# Neural-network predictions for known or invented materials (not simulated directly)

Mg2OsAg (Fm-3m); ML-DFT-r2SCAN; longitudinal sound speed: 4.4 km/s
YMg2Pt (Cmcm, orthorhombic); ML-DFT-r2SCAN; longitudinal sound speed: 4.3 km/s
ScZr2Pd9 (P4/mmm); ML-DFT-r2SCAN; longitudinal sound speed: 5.3 km/s
Al2Co4Ni5Ir (P-3m1); ML-DFT-r2SCAN; longitudinal sound speed: 5.9 km/s
GaPtCuZn (F-43m, cubic); ML-DFT-r2SCAN; longitudinal sound speed: 4.1 km/s
selenium tetrafluoride (I4_1/a, tetragonal); ML-r²SCAN+U; longitudinal sound speed: 2.9 km/s
Ca3CrO (R-3c); ML-DFT-r2SCAN; longitudinal sound speed: 5.8 km/s
YMnCoSi2 (I-4m2, tetragonal); ML-DFT-r2SCAN; longitudinal sound speed: 6.5 km/s
Ti6IrCa (Pm-3, cubic); ML-DFT-r2SCAN; longitudinal sound speed: 5.0 km/s
CuPSe2 (Pnma, orthorhombic); ML-DFT-r2SCAN; longitudinal sound speed: 3.7 km/s
Mg2ZnO3 (Cc); ML-DFT-r2SCAN; longitudinal sound speed: 7.2 km/s
Ba2PtO4 (I4_1/acd, tetragonal); ML-DFT-r2SCAN; longitudinal sound speed: 4.7 km/s
NdBi2O4I (P4/mmm, tetragonal); ML-DFT-r2SCAN; longitudinal sound speed: 3.8 km/s
Pr2Zr2TiO9 (C2, monoclinic); ML-DFT-r2SCAN; longitudinal sound speed: 6.5 km/s
Zr2NiHf4Zn3 (P-4m2, tetragonal); ML-DFT-r2SCAN; longitudinal sound speed: 4.2 km/s
LaCo2GeN (Cmcm); ML-DFT-r2SCAN; longitudinal sound speed: 5.4 km/s
Mn2TaCo2 (Immm, orthorhombic); ML-DFT-r2SCAN; longitudinal sound speed: 5.0 km/s
Rh4CoGa5 (P4/mmm, tetragonal); ML-DFT-r2SCAN; longitudinal sound speed: 5.5 km/s
ordered Cs0.5K0.5N4 (Pmc2_1, orthorhombic); ML-DFT-r2SCAN; longitudinal sound speed: 3.2 km/s
Cs6InSb3 (P2_1/m, monoclinic); ML-r²SCAN+rVV10; longitudinal sound speed: 2.4 km/s
BaIrSiN (P4/nmm, tetragonal); ML-DFT-r2SCAN; longitudinal sound speed: 4.7 km/s
KAg2SbS4 (P3_221, trigonal); ML-r²SCAN+rVV10; longitudinal sound speed: 3.5 km/s
Au7Mg (I4/mmm, tetragonal); ML-DFT-r2SCAN; longitudinal sound speed: 3.2 km/s
Fe4Pd5Ti (P4/mmm); ML-DFT-r2SCAN; longitudinal sound speed: 5.2 km/s
MgCdSb4Te4S4 (C2/m, monoclinic); ML-r²SCAN+rVV10; longitudinal sound speed: 3.3 km/s
Y6Rh5In (Immm, orthorhombic); ML-DFT-r2SCAN; longitudinal sound speed: 4.4 km/s
ZnScInS4 (Imma); ML-DFT-r2SCAN; longitudinal sound speed: 5.6 km/s
Ti6MnCu (I4/mmm); ML-DFT-r2SCAN; longitudinal sound speed: 6.0 km/s
Ti5Te4O (Immm, orthorhombic); ML-DFT-r2SCAN; longitudinal sound speed: 4.3 km/s
HgNiTi2O6 (R3, rhombohedral); ML-r²SCAN+U; longitudinal sound speed: 6.1 km/s
Ba2La6AlPd6Rh3 (P4/nmm); ML-DFT-r2SCAN; longitudinal sound speed: 3.2 km/s
TbNiGe3 (Cmmm, orthorhombic); ML-DFT-r2SCAN; longitudinal sound speed: 5.0 km/s